Estimates, from a fitted model

For each compound: ML-estimated lattice constant a [nm]; ML-estimated thermal conductivity [W m⁻¹ K⁻¹]; ML-estimated formation enthalpy [eV/atom]; ML-estimated modulus of compression [GPa]
Cr2Co3Ge3O12 (Ia-3d): 1.031, 4.5, -1.91, 180
RbMg4P3 (P4/mmm): 0.4276, 3.3, -0.82, 35
CaSrAu4 (P6/mmm): 0.5828, 50, -0.64, 68
DyCo₂O₂C (I4/mmm): 0.4757, 5.3, -1.54, 160
Pr2GeCl2 (P-3m1): 0.4239, 1.6, -1.93, 36
YbAl₁.₂Ge₀.₈ (Fd-3m): 0.5592, 10, -0.63, 71
Rb₂PbI₆ (Fm-3m): 1.146, 0.37, -1.00, 12
AlIr2 (P63/mmc): 0.4544, 14, -0.53, 280
Li₀.₉₈Fe₀.₂₁Co₀.₇₉O₂ (R-3m): 0.3277, 5.9, -1.76, 150
AgZnAs (P6₃/mmc): 0.5162, 2.2, -0.12, 73
ErGe₂Os₂ (I4/mmm): 0.4079, 12, -0.45, 160
Ce₂InSn₂ (P4/mbm): 0.837, 2.5, -0.73, 57
Nb0.981B1.95O0.05 (P6/mmm): 0.3106, 80, -0.77, 300
Ge₃SbAlTe₆ (R-3m): 0.4918, 0.8, -0.27, 33
Ce₃Co₄Ga₁₃ (Pm-3n): 0.657, 10, -0.51, 100
Ce₃GaC₀.₉₃₄P₀.₀₀₀₅N₀.₀₂₄₅ (Pm-3m): 0.5393, 1.7, -0.51, 58
HoIn1.5Co3.5 (P6/mmm): 0.6157, 7.3, -0.25, 120
YInS₂O (P4/nmm): 0.4049, 2.5, -2.05, 80
Nd2Tc2S7 (Fd-3m): 1.006, 1.8, -1.40, 90
P4NiSn3 (I-42m): 0.678, 14, -0.18, 79
Li₄Rb₂FeO₄ (Fd-3m): 0.798, 1.8, -1.78, 54
LuScCo₄ (F-43m): 0.685, 18, -0.34, 140
Hf0.71Nb0.29 (Im-3m): 0.3683, 15, -0.05, 110
ZrVO (P4/nmm): 0.3782, 13, -1.95, 190